Surrogate-model predictions

HfO2 (Pca21), Br on O's site next to Sn on Hf's site by estimated DFT-HSE06 => binding energy of the complex ((Br_O–Sn_Hf)^{•••} formed from Br_O^{•••} + Sn_Hf^{×}, isolated defects minus complex) 0.3 eV